compound	symmetry	functional	result
Ba2ScIrO6	P-3m1	ML-r2SCAN+U	C33 259 GPa
CsKLi4P2	Pmm2	ML-r2SCAN+rVV10 shifted to the HSE06 gap	birefringence Δn at 589 nm 0.216
AlYN2O2F8	#2	ML-r2SCAN+rVV10	phonon contribution to the Helmholtz free energy (T = 600 K) -53 meV atom⁻¹
AgLa5Se8 (silver lanthanum selenide)	#216	ML-DFT (r2SCAN)	largest longitudinal piezoelectric stress constant 0.09 C/m²
Fm-3m Pb(111) on I4/m Ta4N5(100)	-	ML-r2SCAN+rVV10	minimum interfacial distance 2.63 angstrom
H6NBr3	P21/c	ML-DFT (r2SCAN)	Debye temperature 186 K
ordered Ga2Ge0.5Si0.5Se	#121	ML-r2SCAN+rVV10	magnetization M 0.000 μ_B/atom
Cd2SiAs4	Pnma	ML-r2SCAN+SOC	electronic band gap at the r2SCAN+SOC level 0.63 eV